formula  symmetry  case  method  remark  result
Rh2P (110) on top of SiC (110) (F-43m)  -  -  ML-r2SCAN+rVV10  this method failed a lab check  work per unit area to separate the interface into two free surfaces 3.15 J/m^2
InGaS2  P3m1  -  ML-HSE06 hybrid DFT  -  estimated E_gap 1.82 eV
SrHf0.5Sn0.5O3–LaInO3 heterointerface, coherently strained to (001)-oriented KNbO3  -  -  an ML model of a dielectric-dependent hybrid+SOC  this method failed a lab check  CBO (LaInO3 relative to SrHf0.5Sn0.5O3) -1.08 eV
Cr3CoBiMo12As13  P21/m  -  ML-r2SCAN meta-GGA  -  modulus of rigidity 69 GPa
Ni4B3 on GaN(000-1)  -  -  ML-r2SCAN meta-GGA  -  interfacial energy per unit area (γ_int) 1.82 J/m^2
Y4C5 (100) on top of MnF2 (100)  -  -  ML-r2SCAN+rVV10  this method failed a lab check  work per unit area to separate the interface into two free surfaces 1.47 J/m^2
TiMo6N2S6  R-3  (0001)-oriented surface  ML-RPBE  -  ΔE_ads(CO) at the RPBE level -0.93 eV
Hf2Al2O7  P21/m  -  ML-HSE06 hybrid DFT  without LO-TO splitting  highest optical phonon frequency at Γ 912 cm-1